## NaGdSe2O8 [C2/c]
ML-r2SCAN and HSE06 results
high-frequency dielectric constant: 2.85